A fitted model's guesses for possibly hypothetical materials (not simulated directly)

bismuth niobate (BiNbO4) (P-1), Bi–Nb antisite pair, charge: 0
functional: ML-r2SCAN
total energy change on exchanging the positions of two nearby atoms: 1.9 eV

Sr (111)/ZrO2-terminated BaZrO3 (001)
functional: ML-r2SCAN+rVV10
remark: this method failed a lab check
work of separation: 1.2 J/m²

cubic FeNi3 (110) deposited on hexagonal WC (10-10), coincidence cell 2
functional: ML-r2SCAN+rVV10
remark: this method failed a lab check
work of separation: 4.5 J/m²

ZnLa2RuO6 (P21/c)
functional: ML-HSE06
ε_inf: 5.2

O-terminated diamond (111) with a RhGa overlayer
functional: ML-r2SCAN with HSE06 band edges
remark: this method failed a lab check
n-type barrier height: 4.1 eV

CuIn2PSe2 (I-4m2)
functional: ML-HSE06
ε_inf: 9

VGe2 (Cmcm), (010) surface
functional: ML-r2SCAN
specific surface energy: 1.2 J/m²

NaBa3Sc2InAs2O5(116) slab (I-4m2)
functional: ML-r2SCAN
specific surface energy: 0.9 J/m²

In0.5625Ga0.4375As/In0.875Ga0.125As0.6875P0.3125 on InP(001)
functional: ML-HSE06 + SOC
remark: this method failed a lab check
electron barrier from In0.5625Ga0.4375As into In0.875Ga0.125As0.6875P0.3125: 0.0 eV

Ba3Ir(CN)3 (P63/m), C-site vacancy
functional: ML-DD-RSH-CAM
remark: further charges may be stable
E(+/0) - E_VBM: 0.3 eV

Fe3Mo2Si3 (P63/mcm), (0001) surface
functional: ML-r2SCAN
workfunction: 4.1 eV

a-Sr0.6Sc0.4O1.2/Si interface
functional: ML-r2SCAN with hybrid band edges
remark: a learned potential made the glass; this method failed a lab check
conduction band offset (CBO, Sr0.6Sc0.4O1.2 relative to Si): 1.4 eV

Y3Ni9Ga3Ge2 (P-62m)
functional: ML-r2SCAN
incompressibility: 138 GPa

barium sulfate (BaSO4) (I-4), temperature: 300
functional: ML-r2SCAN+rVV10
isotropic average of the lattice thermal conductivity tensor at 300 K without isotopic disorder (phonon Boltzmann equation, r2SCAN meta-GGA): 1.2 W/(m K)

a-SiO2 with a NbLa metal gate
functional: ML-r2SCAN
remark: a learned potential made the glass; this method failed a lab check
gate electrode EWF: 3.1 eV

Nb6C5(11-2) slab (C2/m)
functional: ML-r2SCAN
workfunction: 3.7 eV

Cu2Sc5Sn6(0001) slab (R-3m)
functional: ML-r2SCAN+rVV10
workfunction: 4.8 eV

bismuth tetratitanate (Bi2Ti4O11) (C2/c), C substitutional on O
functional: ML-HSE06
remark: further charges may be stable
E(+/0) - E_VBM: 2.7 eV

La2SeO6 (C2/c)
functional: ML-r2SCAN+U
modulus of rigidity: 45 GPa

ZnSe (P63mc), Se vacancy, in the growth that favours it most
functional: ML-r2SCAN with HSE06 band edges
remark: further charges may be stable
formation energy with the Fermi level at midgap: 2.1 eV

DyYIn2Ag4 (P-4)
functional: ML-r2SCAN
incompressibility: 81 GPa

Y2ScCrO6(10-1) slab (P21/c), from the bulk band edges
functional: ML-r2SCAN
ionization potential (IP): 5.1 eV

CaLa4Pt4 (I4/m)
functional: ML-r2SCAN
incompressibility: 58 GPa

amorphous 49CaO·30SiO2·21MgO
functional: ML-r2SCAN
remark: a learned potential made the glass
total dielectric constant (electronic + ionic): 10

CaAg4F7 (P-1), (001) surface
functional: ML-r2SCAN+rVV10
workfunction: 6.3 eV

Gd3GaO6(100) slab (Cmc21), from the bulk band edges
functional: ML-HSE06
ionization potential (IP): 5.5 eV

MgZnHf2N4 (Cmcm)
functional: ML-r2SCAN
modulus of rigidity: 112 GPa

monolayer GaS on MoSi2(110)
functional: ML-r2SCAN+rVV10 with HSE06 band edges
remark: this method failed a lab check
n-type barrier height: 0.5 eV

amorphous 78Ta2O5·22Al2O3
functional: ML-r2SCAN+rVV10
remark: a learned potential made the glass
ΔEf: -3.1 eV per atom

a-Ge21Si28Sb18Se17S16
functional: ML-r2SCAN+D3
remark: a learned potential made the glass
formation energy E_f: -0.1 eV per atom

In2GeCl2(0001) slab (R-3m)
functional: ML-r2SCAN+D4
ionization potential (IP): 5.7 eV

Cr (110)/BaF2 (111)
functional: ML-r2SCAN+rVV10
remark: this method failed a lab check
work of separation: 0.7 J/m²